Ba3WO6 (space group P31m) | ML-DFT (r2SCAN) | m_h* (DOS) 10 m₀